Estimated by a model fitted to DFT

Task: estimate the ML-r²SCAN+rVV10 result for Au(100) on BeTe(110) (remark: this method failed a lab check: work of separation).
Answer: work of separation 1.02 J/m2

Q: What does ML-r²SCAN+rVV10 give for Pt$_{6}$Si$_{5}$(001) on FeAl$_{3}$Si$_{2}$(001)?
A: The work of separation is 3.52 J/m2.

Task: estimate the ML-r²SCAN+rVV10 result for Rh(100) on Ti$_{3}$AlC$_{2}$(0001).
Answer: work of separation 6.29 J/m2

Q: What does ML-r²SCAN+rVV10 give for Fm-3m Rh2P(111) on I4/mmm In(001)?
A: The work of separation is 2.18 J/m2.

Q: What does ML-r²SCAN+rVV10 give for Zr$_{5}$Si$_{3}$(10-10) on In(110)?
A: The work of separation is 2.72 J/m2.

Task: estimate the ML-r²SCAN+rVV10 result for Ni$_{3}$Si(111) on SrAg$_{5}$(0001).
Answer: work of separation 2.58 J/m2

Q: What does ML-r²SCAN+rVV10 give for Pb(001) on a KCl(001) (rock salt type) substrate (remark: this method failed a lab check: a work of adhesion's change between two substrates)?
A: The work of separation is 0.23 J/m2.

Q: What does ML-r²SCAN+rVV10 give for Pnma Ir2Si(010) on P-6m2 MoP(10-11)?
A: The work of separation is 4.12 J/m2.

Q: What does ML-r²SCAN+rVV10 give for Ta(110) on TiSi(001)?
A: The work of separation is 3.96 J/m2.

Task: estimate the ML-r²SCAN+rVV10 result for CuZn(110) on a SnO$_{2}$(110) (rutile type) substrate (remark: this method failed a lab check: a work of adhesion's change between two substrates).
Answer: work of separation 1.63 J/m2

Q: What does ML-r²SCAN+rVV10 give for YNi$_{2}$(100) on Ar(100) (remark: this method failed a lab check: work of separation)?
A: The work of separation is 0.18 J/m2.

Q: What does ML-r²SCAN+rVV10 give for NiB(010) on TbHg(100)?
A: The work of separation is 3.21 J/m2.

Q: What does ML-r²SCAN+rVV10 give for La(001) on LiCl(110) (rock salt structure) (remark: this method failed a lab check: a work of adhesion's change between two substrates)?
A: The work of separation is 0.46 J/m2.

Q: What does ML-r²SCAN+rVV10 give for P63/m Nb3S4(10-10) on P-3m1 CaMg2N2(0001) (remark: this method failed a lab check: work of separation)?
A: The work of separation is 1.68 J/m2.

Q: What does ML-r²SCAN+rVV10 give for AuSn(10-10) on Rh$_{2}$P(111)?
A: The work of separation is 1.92 J/m2.

Q: What does ML-r²SCAN+rVV10 give for Ti$_{3}$InN(110) on K(110)?
A: The work of separation is 1.08 J/m2.

Q: What does ML-r²SCAN+rVV10 give for CuSe$_{2}$(001) on Al$_{4}$CO$_{4}$(110) (remark: this method failed a lab check: work of separation)?
A: The work of separation is 0.51 J/m2.

Task: estimate the ML-r²SCAN+rVV10 result for Nb$_{5}$Se$_{4}$(110) on HfSiS(001).
Answer: work of separation 0.75 J/m2

Q: What does ML-r²SCAN+rVV10 give for Fm-3m HfC(100) on Pm-3m SrTiO3(110) (remark: this method failed a lab check: work of separation)?
A: The work of separation is 1.55 J/m2.

Task: estimate the ML-r²SCAN+rVV10 result for MgAg(110) on ZrN(100).
Answer: work of separation 1.56 J/m2

Task: estimate the ML-r²SCAN+rVV10 result for Ni(001) on CaMoO4(001) (scheelite structure) (remark: this method failed a lab check: a work of adhesion's change between two substrates).
Answer: work of separation 1.31 J/m2

Q: What does ML-r²SCAN+rVV10 give for Fd-3m Bi2Ir2O7(110) on F-43m InAs(110) (remark: this method failed a lab check: work of separation)?
A: The work of separation is 1.14 J/m2.

Task: estimate the ML-r²SCAN+rVV10 result for ScB$_{2}$(10-11) on SiC(110) [F-43m] (remark: this method failed a lab check: work of separation).
Answer: work of separation 3.49 J/m2

Task: estimate the ML-r²SCAN+rVV10 result for InPO$_{4}$(010) on triclinic HfZrO$_{4}$(101) [baddeleyite (-101)].
Answer: work of separation 1.96 J/m2